Surrogate-model predictions

Calculations on Ta(110) on Mo-ended SrMoO3(001) (cubic perovskite structure) with estimated r2SCAN+rVV10 (remark: this method has passed no lab check, and failed one on pairs that react) yield a work of separation of 3.68 J/m².

With estimated r2SCAN+rVV10, we obtain for fcc copper(110) deposited on perovskite SrBiO$_{3}$(10$\bar{1}$) (remark: this method failed a lab check: work of separation) a work of separation of 2.1 J/m².